amorphous 67.9SiO2–15.5La2O3–13.1CaO–3.6B2O3 (mol%) | ML-r2SCAN+rVV10 (remark: a learned potential made the glass) | per-atom formation energy: -3.24 eV per atom
monoclinic SeSn2GeS4 (space group #6) | ML-r2SCAN+rVV10 | r2SCAN-BTE orientationally averaged lattice thermal conductivity at 300 K in the isotopically pure limit: 2.30 W/(m K)
RuAl (100) (Pm-3m) on top of Si2CN4 (100) (Aea2) | ML-r2SCAN+rVV10 (remark: this method failed a lab check) | ideal work of separation (W_sep): 2.56 J m-2
Ba2MgGa2P4 (space group C2/m), interstitial H, in the growth that favours it most | ML-r2SCAN with HSE06 band edges (remark: further charges may be stable) | defect formation enthalpy with the Fermi energy at midgap: 0.93 eV
Bi(0001) on Sr-ended SrZrO3(101) (orthorhombic perovskite structure) | ML-r2SCAN+rVV10 with HSE06 band edges | φBn: 2.92 eV
Re3GeAs6 (space group I4/mmm) | ML-r2SCAN+rVV10 | shear modulus: 128 GPa
amorphous 54.2GeO2–32.8SrO–13Y2O3 (mol%) | ML-DFT (r2SCAN) (remark: a learned potential made the glass) | ΔE_form: -2.81 eV per atom
Pb (110)/single-layer arsenene contact | ML-r2SCAN+rVV10 with HSE06 band edges (remark: this method failed a lab check) | φBn: 0.57 eV
Hg0.125Zn0.875Se/GaAs0.9375Sb0.0625, strained to Al0.25Ga0.75P (001) | ML-HSE06 + spin-orbit coupling (remark: this method failed a lab check) | conduction-band offset (GaAs0.9375Sb0.0625 minus Hg0.125Zn0.875Se): 0.18 eV
amorphous Ge41Si27S32 | ML-r2SCAN with HSE06's shift (remark: a learned potential made the glass; this method failed a lab check) | predicted Tauc optical gap: 0.98 eV
cubic W (space group #229), dilute limit of Ca doping | ML-DFT (r2SCAN) | enthalpy of solution from the pure element: 3.91 eV
hexagonal GdH3 (space group #165) | ML-DFT (r2SCAN) | heat of formation: -0.64 eV per atom